Machine-learning estimates, not calculations

{"compound": "I4/mmm WSi2(110) on Pm-3m YbIn(111)", "method": "surrogate r2SCAN+rVV10", "work per unit area to separate the interface into two free surfaces [J/m2]": 2.45}
{"compound": "ScGe(001) with an A15 W(100) overlayer", "method": "surrogate r2SCAN+rVV10", "work per unit area to separate the interface into two free surfaces [J/m2]": 3.88}